Machine-learning estimates, not calculations

Task: estimate the ML-r2SCAN+rVV10 result for VP(10-10)/Lu2Si2O7(110) (remark: this method failed a lab check: work of separation).
Answer: work of separation 0.55 J/m²